Approximate values: calculated results with some random noise added.

For the E_CBM - E(7+/5+) for a carbon atom occupying an oxygen lattice site adjacent to interstitial hydrogen (C_O–H_i) in baddeleyite-type hafnium dioxide (remark: C_O–H_i(+7) may not be converged; C_O–H_i(+5) may not be converged), the approximate HSE06 value is 4.31 eV.
Next is a magnesium atom occupying a hafnium lattice site adjacent to a magnesium atom occupying a hafnium lattice site (MgHf–MgHf) in ferroelectric orthorhombic hafnium dioxide (remark: Mg_Hf–Mg_Hf(-4) may not be converged), where approximate HSE06 puts the E_CBM - E(2−/4−) at 3.82 eV.
We report the approximate HSE06 E_CBM - E(−/2−) for Ba on Hf's site next to Ta on Hf's site in monoclinic HfO2 (P21/c) as about 0.34 eV.
The predicted E_CBM - E(2−/4−) for a silicon atom occupying a hafnium lattice site adjacent to a silicon atom occupying a hafnium lattice site (SiHf–SiHf) in m-hafnium dioxide (remark: some electrons of Si_Hf–Si_Hf(-4) may be the host's own; Si_Hf–Si_Hf(-4) may not be converged), using approximate HSE06, is 0.08 eV.
We report the approximate HSE06 E_CBM - E(+/0) for a gallium atom occupying an aluminum lattice site adjacent to a magnesium atom occupying an aluminum lattice site (GaAl–MgAl) in theta-aluminium oxide (C2/m) as about 6.29 eV.
[approximate HSE06] The E_CBM - E(2+/0) for a chlorine atom occupying an oxygen lattice site adjacent to a scandium atom occupying a zirconium lattice site (ClO–ScZr) in m-zirconium oxide is 4.01 eV.
The approximate HSE06 number for the E_CBM - E(0/−) of B on Mg's site next to Ti on Mg's site in MgO (Fm-3m) (remark: B_Mg–Ti_Mg can rearrange into a lower defect) is about 0.7 eV.
In the approximate HSE06 description of a magnesium atom occupying an aluminum lattice site adjacent to a nitrogen atom occupying an oxygen lattice site (MgAl–NO) in alpha-aluminium oxide (R-3c), the E_CBM - E(2+/+) is about 6.7 eV.
The predicted E_CBM - E(6+/5+) for a nitrogen atom occupying an oxygen lattice site adjacent to an oxygen-site vacancy (NO–VO) in ferroelectric orthorhombic hafnium dioxide (remark: N_O–v_O(+6) may not be converged; N_O–v_O(+5) may not be converged; a level of N_O–v_O may be missing), using approximate HSE06, is 5.4 eV.
Entry for In on Ga's site next to Li on Ga's site in β-Ga2O3 (C2/m) (remark: the host may rearrange around In_Ga–Li_Ga(+1)): approximate HSE06 E_CBM - E(+/0) = 3.4 eV.
